Surrogate-model predictions

## CdTe, nearest-neighbor Oᵢ–Oᵢ pair
estimated HSE results
pair binding energy (> 0 is attractive) for Oᵢ (q = 0) + Oᵢ (q = +1) -> (Oᵢ–Oᵢ) (q = +1): 0.31 eV

## polar orthorhombic HfO₂ (No. 29), nearest-neighbor Nb_{Hf}–Ta_{Hf} pair
surrogate HSE results
pair binding energy (> 0 is attractive) for Nb_{Hf} (q = -1) + Ta_{Hf} (q = -2) -> (Nb_{Hf}–Ta_{Hf}) (q = -3): 0.17 eV

## Ge, nearest-neighbor N_{Ge}–Feᵢ pair
ML-estimated HSE results
pair binding energy (> 0 is attractive) for Fermi energy at mid-gap: 1.4 eV

## AlN, nearest-neighbor Na_{Al}–Y_{Al} pair
ML-HSE results
pair binding energy (> 0 is attractive) for Na_{Al} (q = +1) + Y_{Al} (q = 0) -> (Na_{Al}–Y_{Al}) (q = +1): 0.22 eV

## monoclinic ZrO₂, nearest-neighbor Al_{Zr}–Oᵢ pair
ML-predicted HSE results
remark: shallow levels aren't counted
(+2/+1) CTL above the VBM: 0.58 eV

## θ-Al₂O₃, nearest-neighbor Ga_{Al}–Cᵢ pair
ML-predicted HSE results
pair binding energy (> 0 is attractive) for Fermi energy at mid-gap: 0.03 eV

## hexagonal GeO₂, nearest-neighbor N_{O}–Coᵢ pair
ML-HSE results
remark: shallow levels aren't counted
(+1/0) CTL below the CBM: 2.11 eV

## InGaZnO₄ (No. 10), nearest-neighbor Sc_{In}–Si_{In} pair, ordered alloy
estimated HSE results
pair binding energy (> 0 is attractive) for Sc_{In} (q = 0) + Si_{In} (q = +1) -> (Sc_{In}–Si_{In}) (q = +1): 0.12 eV

## β-Si3N4 (P63/m), Ga on Si's site next to a vacancy of Si
ML-estimated HSE results
pair binding energy (> 0 is attractive) for Ga_{Si} (q = 0) + V_{Si} (q = 0) + h⁺ -> (Ga_{Si}–V_{Si}) (q = +1): 1.05 eV

## monoclinic Ga₂O₃, nearest-neighbor In_{Ga}–Feᵢ pair
ML-HSE results
pair binding energy (> 0 is attractive) for neutral pair from neutral constituents: 0.07 eV

## Si, nearest-neighbor V_{Si}–Nᵢ pair
surrogate HSE results
pair binding energy (> 0 is attractive) for Fermi energy at mid-gap: 2.83 eV

## Cu₂O (No. 224), migration of the nitrogen interstitial, cuprite, q = 0
ML-r²SCAN results
migration barrier: 0.9 eV

## diamond (C), defect pair of a phosphorus substitutional and interstitial vanadium
ML-HSE results
pair binding energy (> 0 is attractive) for Fermi energy at the valence band edge: -1.71 eV

## ordered Hf₀.₅Zr₀.₅O₂ (No. 7), nearest-neighbor Ag_{Zr}–Ga_{Hf} pair, ordered alloy
surrogate HSE results
pair binding energy (> 0 is attractive) for Ag_{Zr} (q = -1) + Ga_{Hf} (q = -1) -> (Ag_{Zr}–Ga_{Hf}) (q = -2): 0.43 eV

## InP, migration of the rhenium interstitial, q = 0
surrogate r²SCAN results
migration barrier: 1.06 eV

## ZnO, migration of the arsenic interstitial, q = +5
estimated HSE results
migration barrier: 2.02 eV

## rhombohedral perovskite LaAlO₃, nearest-neighbor Ga_{O}–Li_{La} pair
ML-estimated HSE results
remark: shallow levels aren't counted
(+5/+3) CTL below the CBM: 5 eV

## GaP, nearest-neighbor Hf_{Ga}–Hᵢ pair
ML-HSE results
pair binding energy (> 0 is attractive) for Fermi energy at mid-gap: 0.63 eV

## SiC (No. 186), diffusion of the Sr_{Si}-V_{Si} complex, 4H, q = -2
ML-estimated r²SCAN results
migration barrier: 4.04 eV

## GaAs, nearest-neighbor Fᵢ–Liᵢ pair
ML-estimated HSE results
pair binding energy (> 0 is attractive) for Fᵢ (q = -1) + Liᵢ (q = +1) -> (Fᵢ–Liᵢ) (q = 0): 0.55 eV

## bixbyite In₂O₃ (No. 206), defect pair of a phosphorus-on-oxygen substitution and interstitial vanadium
surrogate HSE results
pair binding energy (> 0 is attractive) for P_{O} (q = +3) + vanadiumᵢ (q = +3) -> (P_{O}–vanadiumᵢ) (q = +6): -2.05 eV

## YOF (R-3m), Ru migration by the interstitial mechanism, rhombohedral, charge +4
surrogate HSE results
migration barrier: 2.46 eV

## tungstenite (WS₂) (No. 194), nearest-neighbor Fᵢ–Liᵢ pair
ML-estimated HSE results
pair binding energy (> 0 is attractive) for neutral pair from neutral constituents: 2.16 eV

## 2H-MoS₂, nearest-neighbor Sr_{Mo}–Liᵢ pair
surrogate HSE results
pair binding energy (> 0 is attractive) for Fermi energy at mid-gap: 0.92 eV